Values estimated by a neural network for known or invented materials (not calculations):

Calculations on the (112) surface of CoNi6Ga [P4/mmm] with ML-RPBE yield a RPBE-calculated hydrogen adsorption energy ΔE_H* of -0.53 eV.
With ML-r²SCAN, we obtain for Mg2RhSbO6 [No. 14] (300 K) an isotopically pure lattice thermal conductivity of 7.3 W/(m·K).
With ML-r2SCAN+U, we obtain for SnMnIO6 [P42nm] (remark: without LO-TO splitting) a highest-frequency Γ mode without LO–TO splitting of 747 1/cm.
Calculations on ScPd3(110) on top of Mg2Si(110) with ML-r2SCAN+rVV10 with HSE06 band edges (remark: this method failed a lab check) yield a Schottky barrier to the conduction band of 0.29 eV.
With ML-HSE, we obtain for intermetallic Li5Sr2Al5 [No. 187] a predicted band gap of 0.00 eV.
With ML-r2SCAN+rVV10, we obtain for ordered InSe0.75S0.25 [No. 186] a mh of 0.39 m_0.
Calculations on Hf deposited on H-terminated diamond(100) with ML-r²SCAN yield a specific interface energy γi of 2.17 J/m².
Calculations on Ba2SnO4(001) on ZrSe3(001) with ML-r2SCAN+rVV10 with HSE06 band edges yield a band offset VBM(Ba2SnO4) − VBM(ZrSe3) of -0.08 eV.
Calculations on Sc2Pd8Te (scandium palladium telluride) [No. 123] with ML-r²SCAN yield an enthalpy of formation of -0.72 eV per atom.
With ML-r²SCAN, we obtain for MgGe6PdPtO [No. 160] a plasma frequency ωp of 3.50 eV.
Calculations on intermetallic Fe2EuAg [No. 47] with ML-r²SCAN yield a plasma frequency ωp of 3.42 eV.
Calculations on ordered Ba0.5Sr0.5O2 [No. 123] with ML-r2SCAN+D4 yield a predicted band gap of 2.78 eV.
Calculations on amorphous FeCoB alloy (atomic ratio Fe:Co:B = 52:30:18) with ML-r²SCAN (remark: a learned potential made the glass) yield a mass per unit volume of 7.74 g/cm³.
With ML-HSE, we obtain for La2ScN3 (lanthanum scandium nitride) [No. 71] an electronic dielectric constant of 8.8.
With ML-r2SCAN with HSE06 band edges, we obtain for Hf5Si3 deposited on Ga2AsP(001) (remark: this method failed a lab check) a Schottky barrier to the conduction band of 0.97 eV.
Calculations on NaClO2 [No. 15] with ML-r²SCAN (remark: without LO-TO splitting) yield a highest-frequency Γ mode without LO–TO splitting of 845 1/cm.
Calculations on the (110) surface of intermetallic V2CrRh5 [No. 55] with ML-r²SCAN yield a r2SCAN Ead(H2O) of -0.74 eV.
Calculations on C on Bi's site in Al2Bi2S3O3 [P-31m] with ML-r2SCAN+rVV10 with HSE06 band edges (remark: further charges may be stable) yield an acceptor ionization energy (0/-) of 0.64 eV.
Calculations on Y2MgO2Se2 [No. 1] with ML-r²SCAN yield a shear modulus of 42.5 GPa.
With ML-r2SCAN+rVV10 with HSE06 band edges, we obtain for the Re(0001)/LiF(110) (rock salt type) interface a Schottky barrier to the conduction band of 6.04 eV.
Calculations on Sr4Hf3SnO12 (strontium hafnium tin oxide) [No. 2] with ML-r²SCAN yield a predicted band gap of 5.05 eV.
Calculations on the (131) surface of Ta3InSi5 (tantalum indium silicide) [No. 5] with ML-GGA-PBEsol yield a specific surface energy of 2.02 J/m².
Calculations on P42/mnm RuIn3(100) on Fd-3m CoAl2O4(100) with ML-r2SCAN+rVV10 (remark: this method failed a lab check) yield a work of separation W_sep of 1.75 J/m².
With ML-r2SCAN+rVV10, we obtain for Pnma Sb2Se3(100) on P42/mnm OsO2(101) (remark: this method failed a lab check) a work of separation W_sep of 0.72 J/m².